Surrogate-model predictions

Q: What does estimated r2SCAN+rVV10 give for a film of Mo(100) [Im-3m] on SiO2(001) [P4_12_12] (remark: this method failed a lab check: work of separation)?
A: The work of separation (WoS) is 2.5 J m⁻².

Task: estimate the estimated r2SCAN+rVV10 result for C2/m Ni3Sn4(100) on P4/mmm TiAl(110).
Answer: work of separation (WoS) 3.1 J m⁻²

Q: What does estimated r2SCAN+rVV10 give for a film of LaAlO3(110) [Pm-3m] on ScN(100) [Fm-3m]?
A: The work of separation (WoS) is 1.3 J m⁻².

Q: What does estimated r2SCAN+rVV10 give for a film of FeCo(110) [Pm-3m] on PrPt2(111) [Fd-3m]?
A: The work of separation (WoS) is 3.6 J m⁻².

Task: estimate the estimated r2SCAN+rVV10 result for a film of YSe(100) [Fm-3m] on Co(0001) [P6_3/mmc].
Answer: work of separation (WoS) 2.2 J m⁻²

Q: What does estimated r2SCAN+rVV10 give for a film of LiTl(100) [Pm-3m] on PdTe(10-11) [P6_3/mmc]?
A: The work of separation (WoS) is 1.6 J m⁻².

Q: What does estimated r2SCAN+rVV10 give for a film of LiZn(100) [Fd-3m] on MgPd(110) [Pm-3m]?
A: The work of separation (WoS) is 1.9 J m⁻².

Q: What does estimated r2SCAN+rVV10 give for a film of VRh3(100) [Pm-3m] on CoGe2(201) [Cmce]?
A: The work of separation (WoS) is 4.2 J m⁻².